Estimated by a model fitted to DFT

ML-r2SCAN predicts that Ge-site Mn with an adjacent Ge vacancy in the +2 charge state in Ge (space group Fd-3m) (diamond-cubic) has a migration barrier of 1.08 eV.

estimated HSE06 predicts that vacancy-assisted S on O sites (with V_O) carrying total charge 0 in rhombohedral LiTaO3 has a migration barrier of 3.58 eV.

ML-predicted r2SCAN predicts that the -5 state of vacancy-mediated B_Hf (V_Hf partner) in HfO2 (monoclinic) has a kinetic barrier to long-range diffusion of 2.52 eV.

ML-estimated HSE06 gives Ge atom at an interstitial site in the +2 charge state in GaP (space group F-43m) (zinc-blende) a migration barrier of 1.43 eV.

estimated r2SCAN gives interstitially diffusing Bi in the +1 charge state in silicon a migration barrier of 1.36 eV.

ML-predicted r2SCAN predicts that Fe_int(+1) in SiC (3C) has a migration barrier of 2.57 eV.

ML-r2SCAN predicts that vacancy-mediated Ca diffusion in BAs (space group F-43m) (zinc-blende, on B's site, paired with a vacancy of B, charge -4) has a kinetic barrier to long-range diffusion of 3.86 eV.

ML-predicted r2SCAN predicts that substitutional H on the Si sublattice diffusing with a Si vacancy in C54 TiSi2 has a long-range migration barrier of 0.72 eV.

ML-r2SCAN predicts that the -1 state of vacancy-assisted I on N sites (with V_N) in GaN (wurtzite) has a migration enthalpy of 4.47 eV.

ML-estimated r2SCAN gives Br(i) in charge state +3 in ZrSiO4 (zircon-type) a diffusion barrier of 1.07 eV.

estimated r2SCAN predicts that the +1 state of Co_int in ZrO2 (tetragonal) has a kinetic barrier to long-range diffusion of 2.09 eV.

ML-r2SCAN predicts that I in interstitial configuration in charge state +1 in BeO (space group P63mc) (wurtzite) has a migration enthalpy of 2.04 eV.